## C2/m Al2O3(100) on P4/mmm K2PdCl4(111)
ML-r2SCAN+rVV10 with HSE06 band edges results
valence offset (film less substrate): -0.52 eV

## Cmc21 Si2N2O(110) on Pnma SrIn2O4(001)
ML-r2SCAN+rVV10 with HSE06 band edges results
valence offset (film less substrate): 0.71 eV

## film of BeTe(110) on CaP(10-10)
ML-r2SCAN+rVV10 with HSE06 band edges results
valence offset (film less substrate): -0.53 eV

## film of K<sub>2</sub>PdCl<sub>6</sub>(111) on ZnAs<sub>2</sub>(100)
ML-r2SCAN+rVV10 with HSE06 band edges results
valence offset (film less substrate): -1.74 eV

## film of BeO(11-20) on NaCl(100)
ML-r2SCAN+rVV10 with HSE06 band edges results
valence offset (film less substrate): -0.51 eV

## film of tetragonal GeO<sub>2</sub>(100) on CaMoO<sub>4</sub>(001)
ML-r2SCAN+rVV10 with HSE06 band edges results
valence offset (film less substrate): -0.02 eV

## film of BaSnO<sub>3</sub>(110) on Si(110), lattice match 2
ML-r2SCAN+rVV10 with HSE06 band edges results
valence offset (film less substrate): -2.78 eV

## F-43m SiGe(110) on P4/nmm ThOS(001)
ML-r2SCAN+rVV10 with HSE06 band edges results
valence offset (film less substrate): 1.89 eV

## film of SrTiN<sub>2</sub>(001) on NaF(100)
ML-r2SCAN+rVV10 with HSE06 band edges results
valence offset (film less substrate): 5.51 eV

## film of Ge<sub>2</sub>Sb<sub>2</sub>Te<sub>5</sub>(0001) on Li<sub>3</sub>P(10-10)
ML-r2SCAN+rVV10 with HSE06 band edges results
valence offset (film less substrate): 0.04 eV

## P63/mmc MoTe2(0001) on R-3m RbSmS2(10-14)
ML-r2SCAN+rVV10 with HSE06 band edges results
remark: 4f levels left out
valence offset (film less substrate): 0.34 eV

## film of SrAu<sub>2</sub>O<sub>4</sub>(112) on CaMg<sub>2</sub>As<sub>2</sub>(0001)
ML-r2SCAN+rVV10 with HSE06 band edges results
valence offset (film less substrate): -1.57 eV

## film of Gd<sub>2</sub>Sn<sub>2</sub>O<sub>7</sub>(110) on RuSb<sub>2</sub>(010)
ML-r2SCAN+rVV10 with HSE06 band edges results
remark: 4f levels left out
valence offset (film less substrate): -2.52 eV

## film of SiSe<sub>2</sub>(110) on K<sub>2</sub>PdCl<sub>6</sub>(111)
ML-r2SCAN+rVV10 with HSE06 band edges results
valence offset (film less substrate): 1.23 eV

## P21/c LaVO4(001) on C2/c CaGa4O7(100)
ML-r2SCAN+rVV10 with HSE06 band edges results
valence offset (film less substrate): -0.61 eV

## P41212 TeO2(101) on P42/nmc HfO2(001)
ML-r2SCAN+rVV10 with HSE06 band edges results
valence offset (film less substrate): 1.05 eV